Machine-learned estimates follow: all values approximate what the named method would give, and none is a calculation or measurement. Some random noise has been added.

The ML-estimated HSE06 number for the pair binding energy (neutral charge states, negative if unbound) of a defect pair in single-layer MoS₂ with one yttrium atom in place of a host Mo atom next to an extra chromium atom on the monolayer is 1.8 eV.
When the 1NN complex of an extra oxygen atom on the monolayer with a single palladium atom replacing W in single-layer WS₂ is treated with ML-estimated HSE06, the binding energy (drop in energy from two distant neutral defects to one neutral pair) is 1.2 eV.
Evaluating the pairing energy (neutral pair from neutral constituents, positive = bound) for Sb on Si's site next to Ta on Si's site in 3C-SiC (F-43m) with ML-estimated HSE06 gives about 0.6 eV.
Our ML-estimated HSE06 estimate of the Eb (positive means attraction) for neutral pair from neutral constituents for the Si-H pair (SiO–HO) in cubic Y2O3 is 1.2 eV.
Checked the ML-estimated r2SCAN dopant segregation energy for substitutional carbon on the Si site at the interface of Pt₂Sn₃ on Si(001) (remark: an idealized interface) and got -0.7 eV.
Turning to W(110) bonded to ζ-Fe2N-type V₂C(111) with hydrogen at 3.4 atoms per nm² in between (remark: not checked against measurements), the ML-estimated r2SCAN separation energy per unit area (after relaxation, impurity kept on the side that minimizes the energy) amounts to 3.8 J/m2.
